Machine-learning estimates, not calculations

## Pmmn Ag3Sn(100) on P63/mmc Na3As(10-10)
surrogate r2SCAN+rVV10 results
remark: this method failed a lab check: work of separation
W_sep: 0.7 J/m²

## Fm-3m NiSi2(110) on P6/mmm ZrB2(0001)
surrogate r2SCAN+rVV10 results
W_sep: 4 J/m²

## AlInN2(010) [wurtzite (10-10)] on top of AgCd2GaS4(110)
surrogate r2SCAN+rVV10 results
W_sep: 1.1 J/m²

## YB6(110) on top of LaSeF(10-10)
surrogate r2SCAN+rVV10 results
remark: this method failed a lab check: work of separation
W_sep: 0.7 J/m²

## Tc(10-10) on top of KLaO2(10-14)
surrogate r2SCAN+rVV10 results
remark: this method failed a lab check: work of separation
W_sep: 1.1 J/m²

## Y5Ge3(10-10) on top of SrAs(10-10)
surrogate r2SCAN+rVV10 results
remark: this method failed a lab check: work of separation
W_sep: 2.4 J/m²

## Pnma ZrPtGe(001) on Cmcm TiSi2(021)
surrogate r2SCAN+rVV10 results
W_sep: 3.1 J/m²

## NiSb(10-10) on top of TaN(10-11) (P-62m)
surrogate r2SCAN+rVV10 results
W_sep: 1.6 J/m²

## B-terminated TaB2(0001) (aluminium diboride type) with a V(110) overlayer
surrogate r2SCAN+rVV10 results
remark: this method has passed no lab check, and failed one on pairs that react
W_sep: 5.7 J/m²

## Fm-3m PtSn2(111) on Pm-3m PrMg(100)
surrogate r2SCAN+rVV10 results
W_sep: 2.2 J/m²

## Fm-3m HoN(100) on Pn-3m SiC2N4(100)
surrogate r2SCAN+rVV10 results
W_sep: 0.9 J/m²

## Na(111) on top of NbGa3(112)
surrogate r2SCAN+rVV10 results
W_sep: 1.1 J/m²

## MgWO4(−111) (wolframite type) with an Y(0001) overlayer
surrogate r2SCAN+rVV10 results
remark: this method failed a lab check: a work of adhesion's change between two substrates
W_sep: 2.7 J/m²

## Ru7B3(11-20) on top of BaPd(010)
surrogate r2SCAN+rVV10 results
W_sep: 2.4 J/m²

## Cmcm Fe3Al2Si4(010) on Pm-3m RbGeI3(110)
surrogate r2SCAN+rVV10 results
remark: this method failed a lab check: work of separation
W_sep: 1.2 J/m²

## P63/mcm Zr5Si3(10-10) on Cmcm CaSO4(001)
surrogate r2SCAN+rVV10 results
remark: this method failed a lab check: work of separation
W_sep: 1 J/m²

## Ta-terminated TaN(10−12) (tungsten carbide structure) with a Sr(111) overlayer
surrogate r2SCAN+rVV10 results
remark: this method has passed no lab check, and failed one on pairs that react
W_sep: 1.8 J/m²

## P41212 SiO2(001) on R-3m Sb2Te2Se(0001)
surrogate r2SCAN+rVV10 results
W_sep: 0.6 J/m²

## VP(10-10) on top of cubic PbTiO3(100)
surrogate r2SCAN+rVV10 results
remark: this method failed a lab check: work of separation
W_sep: 0.9 J/m²

## I4/mcm Hf2Si(101) on I4/mcm TiSb2(101)
surrogate r2SCAN+rVV10 results
W_sep: 2.9 J/m²

## I4/mmm Hf3Te2(001) on P6322 BaAl2O4(0001)
surrogate r2SCAN+rVV10 results
remark: this method failed a lab check: work of separation
W_sep: 0.4 J/m²

## t-ZrO2(001) on top of InF3(10-14)
surrogate r2SCAN+rVV10 results
W_sep: 1.9 J/m²

## AuZn(100) on top of PbS(111)
surrogate r2SCAN+rVV10 results
remark: this method failed a lab check: work of separation
W_sep: 0.9 J/m²

## Pd4S(100) on top of V2AlC(0001)
surrogate r2SCAN+rVV10 results
W_sep: 5.2 J/m²

## TiAl3(112) on top of CaF2(110)
surrogate r2SCAN+rVV10 results
remark: this method failed a lab check: work of separation
W_sep: 0.6 J/m²

## LuIr2(111) on top of Nb5Se4(110)
surrogate r2SCAN+rVV10 results
W_sep: 2.4 J/m²

## HfRu(110) on top of Si(100)
surrogate r2SCAN+rVV10 results
remark: this method failed a lab check: work of separation
W_sep: 3.2 J/m²

## I4/mcm Cr5B3(001) on Fm-3m NaCl(100)
surrogate r2SCAN+rVV10 results
remark: this method failed a lab check: work of separation
W_sep: 0.6 J/m²

## Ti3AlC2(0001) on top of BaCl2(001)
surrogate r2SCAN+rVV10 results
remark: this method failed a lab check: work of separation
W_sep: 0.9 J/m²

## Pnma NdRhO3(100) on Pmc21 AlGaN2(100) [wurtzite (11-20)]
surrogate r2SCAN+rVV10 results
W_sep: 2.4 J/m²

## PtSn(10-11) on top of Pt2Ge(10-10)
surrogate r2SCAN+rVV10 results
W_sep: 2.7 J/m²

## Y2O3(110) on top of Bi4Si3O12(110)
surrogate r2SCAN+rVV10 results
W_sep: 1.5 J/m²